| Crystal | Space group | Case | Functional | Remark | Result |
|---|---|---|---|---|---|
| amorphous Al63La37 oxynitride with 29% N | - | - | ML-r2SCAN+rVV10 | a learned potential made the glass | E_form -2.81 eV atom⁻¹ |
| Sc6Pd7Li16 | Fm-3m, no. 225 | - | ML-r2SCAN meta-GGA | without LO-TO splitting | highest optical phonon frequency at Γ 432 1/cm |
| Sr12Al14Si33 | I-4, no. 82 | - | ML-HSE06 hybrid DFT | - | estimated electronic band gap 0.07 eV |
| Sc4As3Se | Cmmm, no. 65 | - | ML-HSE06 hybrid DFT | - | estimated electronic band gap 0.00 eV |
| Cs2TeS4 | C2/m, no. 12 | - | ML-r2SCAN+rVV10 | - | electron band mass 0.88 m₀ |
| TlAgO2 | I4/mmm, no. 139 | - | ML-r2SCANh | - | estimated electronic band gap 0.07 eV |
| Ca2Sc2O5 | C2/m, no. 12 | - | ML-r2SCAN meta-GGA | - | static εr 15.1 |
| HfMn9Ge3Se6S11 | Cmc2_1, no. 36 | - | ML-HSE06 hybrid DFT | - | estimated electronic band gap 1.91 eV |
| a-B15H46N11Si28 (mass density 2.213 g cm⁻³) | - | - | ML-r2SCAN+rVV10 | a learned potential made the glass | elastic modulus (E) 114 GPa |
| Y3Ta4MoC6 | I4/m | (001) surface | ML-r2SCAN+rVV10 | - | work function 3.55 eV |
| Hg7Be8MoSe8O8 | P1, no. 1 | - | ML-r2SCAN+rVV10 | - | E_form -1.34 eV atom⁻¹ |
| Ho3V2S5 | Fm-3m, no. 225 | S vacancy hopping, path: the easiest | ML-r2SCAN on a learned potential's paths | - | barrier height for migration 2.25 eV |